Estimates from a network trained on simulations (not calculations).

Calculations on single-layer phosphorene on a Ti2CCl2 electrode with ML-r2SCAN+rVV10 with HSE06 band edges (remark: this method failed a lab check) yield a Schottky barrier Φ_n of 0.81 eV.

With ML-r²SCAN, we obtain for amorphous 36.1Bi2O3·63.9SiO2 (remark: a learned potential made the glass) a static k value of 14.4.

With ML-r²SCAN, we obtain for a stack with a mixed oxide of promethium (75%) and europium (25%) between amorphous SiO2 and amorphous HfO2 (remark: a learned potential made the glass; this method failed a lab check; the HfO2 is largely crystalline) a threshold voltage shift of -0.519 V.

Calculations on a (100) slab of Be3PON3 (Cmc2_1, No. 36) with ML-r²SCAN yield a surface energy of 1.62 J/m^2.

With ML-r²SCAN, we obtain for Cs2Rb2RuO4 (C2/m, No. 12) (remark: without LO-TO splitting) a highest Γ-point phonon frequency of 677 1/cm.

Calculations on NaSb4Te7 (P-3m1, No. 164) with ML-HSE yield a predicted band gap E_g of 0.00 eV.

Calculations on a (102) slab of NaBaAgGeS4 (I-4, No. 82) with ML-r2SCAN+rVV10 yield an E_vac − E_VBM of 4.73 eV.

Calculations on bilayer CaMgP2Se6 with ML-r2SCAN+rVV10 (remark: this method failed a lab check) yield an energy per unit area required to separate the layers of 0.222 J/m^2.

With ML-RPBE, we obtain for the (011) surface of AgCu2 (Imma) a RPBE-calculated adsorption energy E_ads for CO of -0.49 eV.

Calculations on a-Ge27Sb5Se39S29 with ML-r2SCAN+D3 (remark: a learned potential made the glass) yield a ΔE_f of -0.20 eV/atom.

Calculations on Na2NiPtO4 (R-3, No. 148) with ML-r²SCAN yield a hole effective mass m_p* of 4.9 mₑ.

With ML-r2SCAN+rVV10 with HSE06 band edges, we obtain for a ZrS3 (001)/Th3P4 (100) heterostructure a valence band discontinuity ΔE_v (positive if higher in ZrS3) of -1.38 eV.